{"compound": "monoclinic niobium pentoxide", "space_group": "C2", "method": "ML-r²SCANh", "remark": "without LO-TO splitting", "highest phonon wavenumber at q = 0 (without LO–TO splitting) [cm-1]": 905}
{"compound": "rhombohedral mercuric bromide", "space_group": "R-3", "method": "ML-r2SCAN meta-GGA", "predicted band gap [eV]": 2.20}
{"compound": "CuZn(110)/GeO2(100) (rutile structure) interface", "method": "ML-r²SCAN+rVV10 with HSE06 band edges", "electron barrier height [eV]": -0.16}
{"compound": "monoclinic Au2Ba7Ga12In3Sn6", "space_group": "Cm", "method": "ML-r2SCAN meta-GGA", "predicted band gap [eV]": 0.00}
{"compound": "Sc2CuCoS6", "space_group": "P21/c", "system": "neutral Cu vacancy, Cu-rich", "method": "ML-r2SCAN meta-GGA", "E_form [eV]": 1.23}
{"compound": "amorphous B59C41 (mass density 2.725 g cm⁻³)", "method": "ML-r²SCAN+rVV10", "remark": "a learned potential made the glass", "formation energy per atom (E_form) [eV atom⁻¹]": 0.36}
{"compound": "I4/mcm Hf2Ge(101) on P42/mnm SnO2(101), fit 4", "method": "ML-r²SCAN+rVV10", "remark": "this method failed a lab check", "ideal work of separation [J/m^2]": 4.09}
{"compound": "monoclinic C13H15N3O3", "space_group": "Cc", "system": "neutral O monovacancy (V_{O}), O-rich", "method": "ML-r²SCAN+rVV10", "E_form [eV]": 2.03}
{"compound": "tetragonal MgNaRu2Si2", "space_group": "P4mm", "method": "ML-HSE06 hybrid DFT", "predicted band gap [eV]": 0.00}
{"compound": "bcc tungsten", "system": "dilute limit of Pt doping", "method": "ML-r2SCAN meta-GGA", "solution energy relative to the elemental solute [eV]": 0.93}
{"compound": "trigonal NaY(SO4)2·H2O", "space_group": "P3121", "method": "ML-HSE06 hybrid DFT", "high-frequency relative permittivity": 2.45}
{"compound": "amorphous Zr0.62Nb0.38O0.773N0.945", "method": "ML-r²SCAN+rVV10", "remark": "a learned potential made the glass", "density [g/cc]": 5.55}
{"compound": "orthorhombic Mo6Nb5Ta", "space_group": "Immm", "method": "ML-r2SCAN meta-GGA", "rigidity modulus [GPa]": 75}
{"compound": "cubic LiLuNiSn", "space_group": "F-43m", "system": "for T = 300 K", "method": "ML-r2SCAN meta-GGA", "phonon thermal conductivity of the isotopically pure crystal [W/m-K]": 7.7}
{"compound": "In0.8125Ga0.1875As0.625P0.375/Ga0.75In0.25Sb heterostructure, coherently strained to (001)-oriented InP0.75Sb0.25", "method": "ML-HSE06 + SOC", "remark": "this method failed a lab check", "conduction band offset ΔE_c (positive if lower in In0.8125Ga0.1875As0.625P0.375) [eV]": 0.64}
{"compound": "a-Si0.9La0.1O1.95 on a single-layer WS2 substrate", "method": "ML-r²SCAN with hybrid band edges", "remark": "a learned potential made the glass; this method failed a lab check", "conduction band offset ΔE_c (positive if lower in WS2) [eV]": 2.67}
{"compound": "triclinic CoLaO4", "space_group": "P-1", "method": "ML-HSE06 hybrid DFT", "high-frequency relative permittivity": 5.17}
{"compound": "NaHf2O2Br6 bilayer", "method": "ML-r²SCAN+rVV10", "remark": "this method failed a lab check", "W_sep [J/m^2]": 0.236}
{"compound": "Cs12Sc2Zn9Hg9Ge4Se36", "space_group": "P-1", "system": "temperature: 300", "method": "ML-r2SCAN meta-GGA", "direction-averaged phonon thermal conductivity of the isotopically pure crystal at 300 K from the Boltzmann transport equation with r2SCAN [W/m-K]": 0.278}
{"compound": "CsPrO2(10-14) (R-3m) contacted by cubic TiRu(111)", "method": "ML-r²SCAN+rVV10 with HSE06 band edges", "remark": "this method failed a lab check; 4f levels left out", "electron barrier height [eV]": 0.53}
{"compound": "Zn2P2Se6", "space_group": "R-3", "system": "(11-20) surface, from the bulk band edges", "method": "ML-HSE06 hybrid DFT", "ionization potential [eV]": 6.14}
{"compound": "tetragonal AlNi6Tm", "space_group": "P4/mmm", "method": "ML-r2SCAN meta-GGA", "plasma frequency ω_p [eV]": 3.41}
{"compound": "K4SnHgPb2I6Br6", "space_group": "Cm", "method": "ML-HSE06 hybrid DFT", "predicted band gap [eV]": 2.15}
{"compound": "rhombohedral Li2SSe", "space_group": "R3m", "system": "H in an interstitial position (H_{i})", "method": "an ML model of the study of a defect (r²SCAN+rVV10, against HSE06's band edges)", "remark": "further charges may be stable", "E_form (mid-gap Fermi level, growth conditions favoring the defect) [eV]": 1.26}
{"compound": "monoclinic LaO8RbS2", "space_group": "P2/c", "method": "ML-r2SCAN meta-GGA", "effective mass of holes [m₀]": 9.6}
{"compound": "cubic As3Ga4Sb", "space_group": "P-43m", "system": "for T = 300 K", "method": "ML-r²SCAN+rVV10", "phonon thermal conductivity of the isotopically pure crystal [W/m-K]": 30.5}
{"compound": "orthorhombic Ba2Be2Bi3", "space_group": "Cmmm", "method": "ML-r²SCAN+rVV10", "plasma frequency ω_p [eV]": 3.24}
{"compound": "monoclinic Bi2S5Sb", "space_group": "C2/m", "system": "(31-2)-oriented surface, from the bulk band edges", "method": "ML-r²SCAN+rVV10", "ionization potential [eV]": 5.39}
{"compound": "amorphous (ZrO2)0.55(WO3)0.45", "method": "ML-r²SCAN with HSE06's shift", "remark": "a learned potential made the glass; this method failed a lab check", "predicted Tauc optical gap [eV]": 4.20}
{"compound": "monoclinic C3Nb2Zr2", "space_group": "Pm", "system": "(001)-oriented surface", "method": "ML-r2SCAN meta-GGA", "surface energy σ [J/m^2]": 2.49}
{"compound": "amorphous Ta52Co38Al10 oxide", "method": "ML-r²SCAN+rVV10", "remark": "a learned potential made the glass", "density [g/cc]": 6.82}
{"compound": "rhombohedral BiHfLaMgO6", "space_group": "R3", "method": "ML-r2SCAN meta-GGA", "bulk modulus B [GPa]": 135}